# Values estimated by a neural network for known or invented materials (not first-principles results)

| formula | symmetry | case | functional | remark | result |
|---|---|---|---|---|---|
| ordered Sr7.5Ca1.5CdO10 | Cmmm | (1 1 0) face | ML-r2SCAN meta-GGA | - | ionisation energy 3.78 eV |
| bismuth scandium selenide BiSc4Se3 | Pmmm | - | ML-r²SCAN+rVV10 | - | compression modulus 82 GPa |
| TlSmSe2 | R-3m | - | ML-HSE06 hybrid DFT | 4f levels left out | predicted band gap 1.72 eV |
| InGaAs (12.5% In)/Al0.375Ga0.625As0.75Sb0.25 heterostructure (substrate: In0.375Ga0.625As(001)) | - | - | ML-HSE06 with spin–orbit coupling | this method failed a lab check | conduction band lineup (Al0.375Ga0.625As0.75Sb0.25 measured from In0.125Ga0.875As) 0.52 eV |